Estimates, from a fitted model

Columns: ML-estimated E_g [eV]; ML-estimated formation enthalpy [eV per atom]; ML-estimated Debye temperature θ_D [K]; ML-estimated compression modulus [GPa]
KScSe0.6S1.4O6 is 4.58 -2.24 355 40
Cd0.3Mg0.7PSe3 is 2.41 -0.63 196 33
K2ReCl5 is 1.83 -1.56 162 14
BrMo2Na3O11V2 is 1.99 -2.21 339 45
Li8TiAs4 is 0.96 -0.81 368 35
CsYW3O8 is 1.07 -2.49 386 150
Li0.4Na0.6AsSe2 is 1.63 -0.61 195 23
TeCl2 is 2.32 -0.51 148 15
BaSc2Se4 is 1.74 -2.07 260 58
Ta0.8Nb0.2Te2Br6 (P-1, no. 2) is 1.35 -0.70 118 12
Ge0.04Pb0.96Se is 0.23 -0.49 167 52
BiCuOS0.3Te0.7 is 0.50 -0.68 211 76
Ag6AsClS5 is 1.48 -0.20 168 44
K2ZnGe3Se8 is 2.31 -0.71 180 21
Te0.1W0.9O2 (P6_3/mmc, no. 194) is 1.17 -1.98 343 150
Sm0.96La0.04B66 is 0.82 -0.14 1157 200